Surrogate-model predictions

[surrogate r2SCAN+rVV10] cubic YPt₂(100) on top of cubic LuNiSb(100) (remark: this method failed a lab check: work of separation): work of separation = 2.5 J/m2
[surrogate r2SCAN+rVV10] orthorhombic Ti₆Ge₅(010) on top of tetragonal Mn₃Ga(001): work of separation = 3.39 J/m2